Properties predicted by machine learning for known or invented materials (not simulated directly).

[ML-r2SCAN] Mg3Ti (Fm-3m, cubic): electrical resistivity at 300 K = 27.5 μΩ·cm
[ML-r²SCAN+rVV10 with HSE06 band edges] MgBa2P2 (Ibam, orthorhombic), silicon at the phosphorus position, in the growth that favours it most (remark: further charges may be stable): formation energy for E_F in the middle of the band gap = 1.19 eV
[ML-r²SCAN+rVV10] WZrNbOx glass (W:Zr:Nb = 51:33:16) (remark: a learned potential made the glass): energy of formation from the elements = -2.72 eV atom⁻¹
[ML-r²SCAN with HSE06 band edges] AuIn2 on top of GaN (10-10) (remark: this method failed a lab check): E_c − E_F at the interface = 1.14 eV
[ML-r2SCAN] Ag2CdSiSeS3 (Cm): r2SCAN electronic dielectric constant = 6.17
[ML-r2SCAN] Li6TcF12 (R-3), (0001) surface: meta-GGA (r2SCAN) adsorption energy for *H = -1.11 eV
[ML-r2SCAN] Fe17Ta2Zr12Sb2 (P4/mnc, tetragonal): shear modulus = 64 GPa
[ML-r²SCAN+rVV10] Hf-Si-Y-O-N glass (cation ratio Hf:Si:Y = 75:20:5, N/(N+O) = 0.11) (remark: a learned potential made the glass): ρ = 8.03 g/cm3
[ML-r²SCAN+rVV10] C12H18IN (P2_1, monoclinic): estimated band gap = 3.75 eV
[ML-HSE06+SOC] Si0.75Ge0.25/Si0.59375Ge0.40625 on Si0.5Ge0.5(110) (remark: this method failed a lab check): conduction band lineup (Si0.59375Ge0.40625 measured from Si0.75Ge0.25) = 0.09 eV
[ML-r²SCAN with hybrid band edges] amorphous Si0.6La0.4O1.8–SiGe interface (remark: a learned potential made the glass; this method failed a lab check): conduction band lineup (Si0.6La0.4O1.8 measured from SiGe) = 3.01 eV
[an ML model of the study of adsorption in HSE06+D4 (starting from r²SCAN's structures)] Al2PdIr(1 1 1) (Fm-3m, cubic): energy of adsorption of OH from the D4-corrected HSE06 hybrid functional = -0.95 eV
[ML-r²SCAN with hybrid band edges] amorphous Dy0.9Si0.1O1.55 on GaSb (remark: a learned potential made the glass; this method failed a lab check; 4f levels left out): conduction band lineup (Dy0.9Si0.1O1.55 measured from GaSb) = 2.23 eV
[ML-r2SCAN] Ga3ZnHf2 (Cmmm, orthorhombic): shear modulus = 73 GPa
[ML-HSE06] C8H8INO4S (P-1, triclinic): estimated band gap = 4.05 eV
[ML-r2SCAN] Pt (platinum), indium dissolved at low concentration: E_sol relative to the pure solute element = -1.69 eV